Within ML-r²SCAN, Mg₃Ir₃CuGa₂ [P6̄2m] is found to have a resistivity times mean free path along worst axis of 23.0 ×10⁻¹⁶ Ω m².